Values estimated by a neural network for real and hypothetical materials

ML-r²SCAN gives trigonal Ba3CdTa2O9 in P-3m1, trigonal a formation energy from the elements of -3.1 eV atom⁻¹.

ML-r²SCAN predicts that the amorphous alumina/crystalline vanadium carbide interface (remark: a learned potential made the glass) has an ideal work of separation with unrelaxed surfaces of 0.8 J/m2.